These calculated values have been blurred a little, so none is exact

Crystal; Space group; Case; Functional; E(-1/-2) - E_VBM [eV]
monoclinic HfO2; P21/c; Sc on Hf's site next to a vacancy of O; approximate DFT-HSE06; 4.85